CaGeS2O8 (space group P-3m1)
functional: ML-r²SCAN shifted to the HSE06 gap
birefringence at long wavelengths: 0.0232